| Formula | Theory | Remark | Result |
|---|---|---|---|
| non-crystalline Ta2O5-GeO2-TiO2-Nb2O5 (molar ratio 25.6:35.9:35.9:2.6) | ML-r2SCAN+rVV10 | a learned potential made the glass | density 5.53 g/cm³ |
| AlAs/In0.25Ga0.75P on GaAs0.1875P0.8125(001) | ML-HSE06+SOC | this method failed a lab check | hole barrier from the first layer into the second 0.01 eV |